an ML model of a dielectric-dependent hybrid with spin–orbit coupling predicts that BaTiO3/PbTiO3 on LaAlO3(001) (remark: this method failed a lab check) has a ΔE_v (first layer relative to the second layer) of -1.00 eV.